Estimates, from a fitted model

Columns: ML-estimated static relative permittivity; ML-estimated average atomic volume [Å³]; ML-estimated high-frequency permittivity; ML-estimated θ_D [K]
Ba5Ta3VO15 26.1, 14.44, 4.30, 365
Er0.82Y0.18FeO3 27.0, 11.33, 5.1, 496
KTi2V3O12 18.1, 13.98, 4.38, 442
CaMnIn2O6 20.1, 11.55, 5.0, 454
In0.11Fe0.89N 23.4, 10.55, 13.2, 481
Ba3Nb4O13 57, 14.16, 4.60, 414
TiH4S2O10 (space group Fddd) 9.6, 10.68, 2.89, 400
YbNdO3 (space group Pnma) 23.4, 14.10, 4.06, 391
AlS 8.7, 20.9, 5.9, 323
La10AlIn3S21 18.3, 24.2, 6.5, 276
YbMn2VO6 14.8, 12.26, 4.52, 402
MnNiO2 15.2, 9.95, 5.2, 529
CsBaVO4 11.1, 19.11, 3.23, 246
ordered NaBr0.4Cl0.6 6.1, 24.2, 2.49, 266
Sr2NdNbO6 30.7, 14.60, 4.29, 418
HoAgTe2 16.7, 29.1, 9.3, 179
SiCoTeO6 9.5, 10.49, 3.50, 539
Hf3MnO8 21.7, 11.22, 4.89, 450
K2Te3S3O16 15.2, 14.75, 3.32, 271
Na2H2SeO5 (space group P21) 5.8, 12.38, 2.30, 336
FeGaF6 7.3, 12.21, 2.38, 426
Co0.3Ba0.7MnO3 15.1, 12.59, 5.1, 388
Tl3PO4 15.1, 19.19, 4.16, 148
PbZr0.61Ti0.39O3 230, 13.73, 5.7, 310
Sm2Ta4MnNi3O18 22.8, 11.48, 4.90, 441
TcGe2NCl2O3 6.6, 19.20, 3.49, 237
Ca0.33Sr0.67MnO3 38.8, 11.10, 6.6, 554
PrBiO3 (space group Pnma) 34.1, 15.98, 5.4, 290
SmCr0.1Sc0.9O3 22.8, 12.52, 4.27, 518
Y0.82Ho0.18MnO3 18.4, 11.86, 5.2, 510
GeZnF3 12.4, 13.92, 2.90, 309
LuTaSiO6 16.5, 11.74, 3.84, 452